| Crystal | Space group | Theory | Effective mass of holes [m0] |
|---|---|---|---|
| monoclinic BrIn₂LuO₄ | Cm, No. 8 | ML-r²SCAN | 2.05 |